Surrogate-model predictions

{"compound": "chrome carbide (001) (Pnma) on a copper tantalum sulfide (100) (P-43m) substrate", "method": "ML-r2SCAN+rVV10", "remark": "this method failed a lab check: work of separation", "work of separation [J/m²]": 1.76}
{"compound": "CuPd(110) on tantalum(V) nitride (011) (pseudobrookite structure)", "method": "ML-r2SCAN+rVV10", "remark": "this method failed its lab check", "work of separation [J/m²]": 1.76}
{"compound": "P42/nmc Nb4O5(100) on P-4m2 HgCdTe2(100) [zincblende (110)]", "method": "ML-r2SCAN+rVV10", "remark": "this method failed a lab check: work of separation", "work of separation [J/m²]": 2.1}
{"compound": "pentavanadium trisilicide (101) (I4/mcm) on a rhodium(111) (Fm-3m) substrate", "method": "ML-r2SCAN+rVV10", "work of separation [J/m²]": 5.54}
{"compound": "yttrium sesquicarbide (100) (I-43d) on a Ti3InN(100) (Pm-3m) substrate", "method": "ML-r2SCAN+rVV10", "work of separation [J/m²]": 2.98}
{"compound": "gallium(010) on N-ended ditantalum nitride (0001) (ε-Fe2N structure)", "method": "ML-r2SCAN+rVV10", "remark": "this method has passed no lab check, and failed one on pairs that react", "work of separation [J/m²]": 1.58}
{"compound": "tin(100) (I41/amd) on a ZrMo2(110) (Fd-3m) substrate", "method": "ML-r2SCAN+rVV10", "work of separation [J/m²]": 3.3}
{"compound": "gold(111) (Fm-3m) on a germanium(100) (Fd-3m) substrate", "method": "ML-r2SCAN+rVV10", "remark": "this method failed a lab check: work of separation", "work of separation [J/m²]": 1.88}
{"compound": "Ru5Si3(010) (Pbam) on an AlGaN2(100) (Pmc21) [wurtzite (11-20)] substrate", "method": "ML-r2SCAN+rVV10", "remark": "this method failed a lab check: work of separation", "work of separation [J/m²]": 2.39}
{"compound": "Fm-3m Co(111) on Im-3m Mo(110)", "method": "ML-r2SCAN+rVV10", "work of separation [J/m²]": 5.16}
{"compound": "P41212 SiO2(100) on Fm-3m PrN(100)", "method": "ML-r2SCAN+rVV10", "work of separation [J/m²]": 2.24}
{"compound": "P63/mmc Nb2GaC(0001) on Cmcm BaPd(010)", "method": "ML-r2SCAN+rVV10", "work of separation [J/m²]": 2.03}
{"compound": "diniobium carbide (100) (Pnma) on a Ti3B4(001) (Immm) substrate", "method": "ML-r2SCAN+rVV10", "work of separation [J/m²]": 3.99}
{"compound": "Cu2CdSiTe4(001) (I-42m) on a zinc sulfide (100) (F-43m) substrate", "method": "ML-r2SCAN+rVV10", "work of separation [J/m²]": 0.69}
{"compound": "MgAu(100) (Pm-3m) on a lithium antimonide (111) (Fm-3m) substrate", "method": "ML-r2SCAN+rVV10", "remark": "this method failed a lab check: work of separation", "work of separation [J/m²]": 1.27}
{"compound": "platinum silicide (100) (Pnma) on a sodium(100) (Im-3m) substrate", "method": "ML-r2SCAN+rVV10", "work of separation [J/m²]": 1.67}
{"compound": "BaPd(010) (Cmcm) on a niobium monoboride (111) (Cmcm) substrate", "method": "ML-r2SCAN+rVV10", "work of separation [J/m²]": 1.53}
{"compound": "Cu3Au(111) (Pm-3m) on a LaZn5(0001) (P6/mmm) substrate", "method": "ML-r2SCAN+rVV10", "work of separation [J/m²]": 3.09}
{"compound": "Fd-3m YNi2(111) on F-43m ZrCoBi(100)", "method": "ML-r2SCAN+rVV10", "remark": "this method failed a lab check: work of separation", "work of separation [J/m²]": 2.63}
{"compound": "YGa2(11-20) (P6/mmm) on a Mo5Ge3(100) (I4/mcm) substrate", "method": "ML-r2SCAN+rVV10", "work of separation [J/m²]": 2.18}
{"compound": "Ge2As2Te5(0001) (P-3m1) on a rubidium bromide (100) (Fm-3m) substrate", "method": "ML-r2SCAN+rVV10", "work of separation [J/m²]": 0.23}
{"compound": "technetium(0001) (P63/mmc) on a KInTe2(110) (I4/mcm) substrate", "method": "ML-r2SCAN+rVV10", "remark": "this method failed a lab check: work of separation", "work of separation [J/m²]": 1.86}
{"compound": "AgScO2(0001) (R-3m) on a strontium zinc oxide (100) (Pnma) substrate", "method": "ML-r2SCAN+rVV10", "work of separation [J/m²]": 1.99}
{"compound": "YCo5(0001) (P6/mmm) on a CuAl(10-1) (C2/m) substrate", "method": "ML-r2SCAN+rVV10", "work of separation [J/m²]": 3.97}
{"compound": "Y3Ge5(001) (Fdd2) on a rhodium(100) (Fm-3m) substrate", "method": "ML-r2SCAN+rVV10", "work of separation [J/m²]": 4.21}
{"compound": "Ca4Sb2O(001) (I4/mmm) on a silver metasilicate (001) (P212121) substrate", "method": "ML-r2SCAN+rVV10", "work of separation [J/m²]": 1.54}
{"compound": "dirhodium phosphide (110) (Fm-3m) on an osmium(0001) (P63/mmc) substrate", "method": "ML-r2SCAN+rVV10", "work of separation [J/m²]": 4.18}
{"compound": "osmium(10-10) (P63/mmc) on a calcium stannate (010) (Pnma) substrate", "method": "ML-r2SCAN+rVV10", "remark": "this method failed a lab check: work of separation", "work of separation [J/m²]": 2.23}
{"compound": "BaMg2Sb2(0001) (P-3m1) on a RbTbSe2(10-11) (R-3m) substrate", "method": "ML-r2SCAN+rVV10", "work of separation [J/m²]": 0.44}
{"compound": "TaMoN(001) (P4/nmm) on a sodium chloride (100) (Fm-3m) substrate", "method": "ML-r2SCAN+rVV10", "remark": "this method failed a lab check: work of separation", "work of separation [J/m²]": 0.46}
{"compound": "P6/mmm YCu5(0001) on P4/mmm FePt(001)", "method": "ML-r2SCAN+rVV10", "work of separation [J/m²]": 3.77}
{"compound": "ruthenium aluminide (110) (Pm-3m) on a niobium-tin(100) (Pm-3n) substrate", "method": "ML-r2SCAN+rVV10", "work of separation [J/m²]": 3.89}